Output of a DFT surrogate for possibly hypothetical materials (not calculations)

crystal & theory & estimated band gap of the second layer [eV] \\
\hline
Ga$_{0.75}$Al$_{0.25}$N/In$_{0.25}$Al$_{0.125}$Ga$_{0.625}$N interface grown on GaN(0001) & ML-HSE06+SOC & 2.5 \\
Al$_{0.75}$Ga$_{0.25}$As$_{0.4375}$P$_{0.5625}$/Ga$_{0.9375}$In$_{0.0625}$As interface grown on GaAs(001) & ML-HSE06+SOC & 1.2 \\
Si$_{0.3125}$Ge$_{0.65625}$Sn$_{0.03125}$/Ge$_{0.40625}$Si$_{0.59375}$ interface grown on Ge(110) & ML-HSE06+SOC & 0.9 \\
Hg0.375Cd0.25Mg0.375S/In0.1875Al0.8125As0.625Sb0.375 on InP(110) & ML-HSE06+SOC & 1.5 \\
Sn/Al$_{0.0625}$Ga$_{0.9375}$As$_{0.375}$Sb$_{0.625}$ interface grown on Ge(001) & ML-HSE06+SOC & 0.8 \\
GaAs/CdS$_{0.5}$Se$_{0.3125}$Te$_{0.1875}$ interface grown on GaP$_{0.6875}$Sb$_{0.3125}$(001) & ML-HSE06+SOC & 1.3 \\
GaN/Mg$_{0.25}$Cd$_{0.0625}$Zn$_{0.6875}$O interface grown on ZnO(0001) & ML-HSE06+SOC & 3.0 \\
Ge$_{0.78125}$Si$_{0.21875}$/Ga$_{0.6875}$Al$_{0.3125}$As interface grown on InP(001) & ML-HSE06+SOC & 1.1 \\
Sn$_{0.03125}$Cu$_{0.96875}$/Ge$_{0.25}$Si$_{0.75}$ interface grown on Si$_{0.75}$Ge$_{0.25}$(001) & ML-HSE06+SOC & 1.0 \\
InAs0.1875P0.75Sb0.0625/In0.25Al0.5625Ga0.1875As0.25Sb0.75 on Al0.5Ga0.5Sb(001) & ML-HSE06+SOC & 1.1 \\
Zn$_{0.25}$Mg$_{0.75}$S$_{0.4375}$Te$_{0.5625}$/Ga$_{0.1875}$In$_{0.8125}$P interface grown on ZnTe(001) & ML-HSE06+SOC & 1.0 \\
MgTe$_{0.625}$Se$_{0.375}$/Ga$_{0.125}$In$_{0.875}$As interface grown on InP(001) & ML-HSE06+SOC & 0.39 \\
Al$_{0.5625}$Ga$_{0.4375}$P$_{0.6875}$Sb$_{0.3125}$/GaAs interface grown on Si$_{0.78125}$Ge$_{0.21875}$(110) & ML-HSE06+SOC & 1.1 \\
GaSb$_{0.0625}$P$_{0.9375}$/Al$_{0.375}$Ga$_{0.625}$As$_{0.0625}$P$_{0.9375}$ interface grown on GaP(110) & ML-HSE06+SOC & 2.1 \\
Ge$_{0.875}$Si$_{0.125}$/Ge$_{0.84375}$Si$_{0.15625}$ interface grown on Ge(110) & ML-HSE06+SOC & 0.8 \\
InSb/Al$_{0.75}$In$_{0.25}$As interface grown on In$_{0.6875}$Ga$_{0.3125}$Sb(001) & ML-HSE06+SOC & 0.43 \\